compound  space group  theory  lowest plasmon [eV]
YPuTe2  P2/c  ML-r2SCAN  15
Pd4Ga3Si  R3  ML-r2SCAN  17
Ca2CuGa3  Fmmm  ML-r2SCAN  13
YRhIn4  Pmma  ML-r2SCAN  13
CaIn3Si  P4/nmm  ML-r2SCAN  12
La6Cu2Si3Ni6Ag3  P21/m  ML-r2SCAN  13
BaY2Zn2In4Co  P4mm  ML-r2SCAN  12
Ca3Al7Ag4Ir  P2/m  ML-r2SCAN  13
LaCu2FeGe  Cm  ML-r2SCAN  14
LuMg14ZrMn3  Pmm2  ML-r2SCAN  12
CoAg3Zn12  P4/mmm  ML-r2SCAN  12
Sc2InGeGa  C2/m  ML-r2SCAN  14
Y4Sb2TeSe  P2/m  ML-r2SCAN+rVV10  2
Y6Pa6Te2Ir5Pt  P-62m  ML-r2SCAN  14
ErIr2Ga2  P4/nmm  ML-r2SCAN  16
La9Pd3N2  Pc  ML-r2SCAN  11
K5Ru4Cu  P4/mmm  ML-r2SCAN  6
Y24Cu8NiPt3  Cmmm  ML-r2SCAN  12
MnNi5  Cmmm  ML-r2SCAN  11
Ga3Sb2  R-3m  ML-r2SCAN  15
La2CoSn6  P-3m1  ML-r2SCAN  13
Y4SnCuTe2  P2/m  ML-r2SCAN+rVV10  14
Ca2MgCu3In4  P-4m2  ML-r2SCAN  12
CuPdAsS2  Cmc21  ML-r2SCAN  20